Predictions of a model fitted to DFT for materials that may not exist (not simulated directly):

ML-r2SCAN gives KVO(SO₄)₂ (P2₁2₁2₁, orthorhombic) an electron band mass of 3.9 m0.